Properties predicted by machine learning for possibly hypothetical materials:

| Crystal | Space group | System | Theory | Remark | Result |
|---|---|---|---|---|---|
| Ga$_8$Ge | P4$_2$/n, #86 | - | ML-r²SCAN | - | E$_f$ 0.2 eV/atom |
| a-SiPAlO$_x$ (Si:P:Al = 73:19:8) | - | - | ML-r2SCAN+rVV10 | a learned potential made the glass | material density 2.3 g/cc |
| Sb$_2$TeS$_2$ | C2/m, #12 | (100) surface | ML-r2SCAN+rVV10 | - | ionisation energy 5.3 eV |
| La$_4$AsSi$_5$O$_{18}$ | Pm, #6 | - | ML-r²SCAN | - | predicted energy band gap 1.8 eV |
| a-Zn–As–P–Te (10 at.% Zn, 25 at.% As, 9 at.% P and 56 at.% Te) | - | - | ML-r2SCAN+rVV10 | a learned potential made the glass | Young's modulus E 22 GPa |
| Na(110) on a ζ-Fe2N-type W$_2$C(101) substrate | - | - | ML-r2SCAN+rVV10 | this method failed a lab check | separation work 1.5 J m⁻² |
| Gd$_2$Mo$_2$O$_7$ | I4$_1$/a, #88 | - | ML-r²SCAN | - | predicted energy band gap 0.0 eV |
| TaCoSe$_4$ in bilayer form | - | - | ML-r2SCAN+rVV10 | this method failed a lab check | work of adhesion (W$_{ad}$) 0.34 J m⁻² |
| Ti$_9$Ga$_2$Sb | P4/mmm, #123 | - | ML-r²SCAN | - | plasma frequency 2.5 eV |
| TaP2NCl12 | C2/c | - | ML-r2SCAN+rVV10 | - | m$_e$* 6 m_e |
| CdSiAs$_2$(110) (I$\bar{4}$2d) on an InSe(0001) (P$\bar{6}$m2) substrate | - | - | ML-r2SCAN+rVV10 with HSE06 band edges | - | VBO (CdSiAs$_2$ − InSe) 0.4 eV |
| a-Si-Ta-O-N (cation ratio Si:Ta = 75:25, N/(N+O) = 0.4) | - | - | an ML model of a learned potential | - | mass density ρ$_m$ 4.1 g/cc |
| a-AlSiHfO$_x$ (Al:Si:Hf = 45:43:12) | - | - | ML-r2SCAN with HSE06's shift | a learned potential made the glass; this method failed a lab check | predicted optical band gap (Tauc) 6.2 eV |
| a-Y–Te–Se–S (12 at.% Y, 51 at.% Te, 26 at.% Se and 11 at.% S) | - | - | ML-r2SCAN+rVV10 | a learned potential made the glass | E$_{form}$ -0.3 eV/atom |
| NiMo$_3$Ga$_6$ | P$\bar{3}$1c, #163 | (Ni_Mo + Mo_Ni) defect complex, charge: 0 | ML-r²SCAN | - | defect formation energy E$_{form}$ of a closely spaced antisite pair 1.0 eV |
| Nb$_5$Te$_4$/β-Ga$_2$O$_3$(100) contact | - | - | ML-r²SCAN | - | interface energy E$_{int}$ 0.0 J m⁻² |
| TiCu2Al on AlN(0001) | - | - | ML-r2SCAN with HSE06 band edges | this method failed a lab check | n-type SBH 2.5 eV |
| film of crystalline Ta$_3$Zr on Al$_2$O$_3$ | - | - | ML-r²SCAN | a learned potential made the glass | unrelaxed work of separation 3.5 J m⁻² |
| β-(Al$_{0.625}$Ga$_{0.375}$)$_2$O$_3$/β-(In$_{0.125}$Ga$_{0.875}$)$_2$O$_3$, pseudomorphic on β-Al$_{0.25}$Ga$_{1.75}$O$_3$(010) | - | - | an ML model of a dielectric-dependent hybrid + SOC | this method failed a lab check | CBO (β-In$_{0.25}$Ga$_{1.75}$O$_3$ − β-Al$_{1.25}$Ga$_{0.75}$O$_3$) -1.6 eV |
| amorphous Ti56Si34Mg10 oxynitride with 21% N | - | - | ML-HSE06 | a learned potential made the glass | predicted band gap including tail states 3.1 eV |
| YH$_2$/c-BN(110) contact | - | - | ML-r2SCAN with HSE06 band edges | this method failed a lab check | n-type SBH 2.5 eV |
| SnSe$_2$(0001) (P$\bar{3}$m1) on a RuSi(110) (P2$_1$3) substrate | - | - | ML-r2SCAN+rVV10 with HSE06 band edges | - | VBO (SnSe$_2$ − RuSi) -0.6 eV |
| LaH$_2$/diamond(110) contact | - | - | ML-r2SCAN with HSE06 band edges | this method failed a lab check | n-type SBH 4.1 eV |
| body-centered tetragonal indium metal | - | Fe at infinite dilution | ML-r²SCAN | - | solution energy referenced to the solute's elemental chemical potential 1.4 eV |
| Bi$_4$TeS$_5$ | C2/m, #12 | (100) surface, from the bulk band edges | ML-HSE06 | - | ionisation energy 5.5 eV |
| MnNi5Al4 | P4/mmm | (110) surface | ML-RPBE | - | RPBE-calculated hydrogen adsorption energy ΔE_H* -0.4 eV |
| potassium scandium double molybdate | P$\bar{3}$m1, #164 | - | ML-r²SCAN | - | electronic contribution to the dielectric constant from r2SCAN 3.1 |
| LiAuIn2 | Fm-3m | (111) surface | ML-r²SCAN | - | workfunction 3.6 eV |
| C$_{10}$H$_{14}$Cl$_4$CdN$_4$ | C2/c, #15 | V$_{C}^{0}$, carbon-rich environment | ML-r2SCAN+rVV10 | - | E$_{form}$ 0.4 eV |
| Ni$_2$AlAsO$_6$ | R3, #146 | - | ML-r2SCAN+U | - | hole effective mass m$_p$* 7 m_e |
| SnAs$_2$Se$_4$ in bilayer form | - | - | ML-r2SCAN+rVV10 | this method failed a lab check | work of adhesion (W$_{ad}$) 0.33 J m⁻² |
| Sc$_9$MgZr$_2$ | P4/mmm, #123 | - | ML-r²SCAN | - | modulus of rigidity 31 GPa |